At the ML-r2SCAN+rVV10 with HSE06 band edges level, WO3(010) (monoclinic tungsten trioxide type) with a RuAl(110) overlayer shows an n-type barrier height of -0.08 eV.
According to ML-r2SCAN+rVV10 with HSE06 band edges, LiTaO3(10−10) (lithium niobate type) with an Ir(001) overlayer has an n-type barrier height of 1.91 eV.